Estimates, from a fitted model

# ML-estimated volume per atom [Å³/atom]; ML-estimated thermal conductivity κ [W/(m K)]; ML-estimated fusion temperature [K]
Sb2SiRh5B2 13.93 17.1 1511
CoH4C6SeN2Cl3 14.72 2.02 547
Ba2Zn3N10O30 13.02 1.54 640
Sr3AlRu2O9 11.96 2.66 1759
Sn11Eu6Pt 27.5 5.4 1254
Na2H4P4SO4 14.85 1.67 531
Rb2NaSc0.97Ti0.03F6 16.02 1.88 1213
C4H6Re2B2OP 11.13 3.34 800
Al4MgP4S 20.8 11.0 2110
Cs4Ge23 24.7 5.7 809
K2Na12CoSe2O14 14.32 1.66 1081
Na2SrMnNb2O8 12.67 1.62 1577
Fe6WO12 10.66 5.3 1611
Ge2As2Se8HO2F12 18.61 0.85 461
KBMo2O8 14.77 2.60 977
Fe3(PbC)2 14.34 5.7 1130
Sc2Mo2O7 11.21 5.0 1874
Na2MoCl6 24.7 1.33 713
RbHf3CdS3N3 19.38 2.71 1761
Li2MgGeO4 10.88 7.8 1723
DyBiO3 15.21 1.49 1690
SmSiNi 18.78 8.1 1623
Tb0.94Gd0.06 31.8 6.5 1500
DyB2Pd2C 12.55 14.8 1971